Surrogate-model predictions for possibly hypothetical materials.

3C-SiC(100)/Ni₂In₃ interface by ML-r2SCAN => interface energy per unit area 1.81 J/m²
Mo3Ge on O-terminated diamond(111) by ML-r2SCAN => interface energy per unit area -3.32 J/m²